Machine-learning estimates, not calculations

| crystal | space group | system | theory | result |
|---|---|---|---|---|
| monoclinic zirconium oxide | P21/c, #14 | interstitial vanadium diffusion, doubly positive | ML-r²SCAN | migration barrier 2.71 eV |
| SiC | F-43m | substitutional Zr on the Si sublattice diffusing with a Si vacancy, q = +1, 3C | surrogate r2SCAN | migration barrier 6.29 eV |
| Si | - | interstitially diffusing Zr in charge state 0, diamond-cubic | ML-r2SCAN | migration barrier 2.18 eV |
| Ge | Fd-3m | Se on interstitial sites carrying total charge 0, diamond-cubic | ML-estimated HSE06 | migration energy 1.31 eV |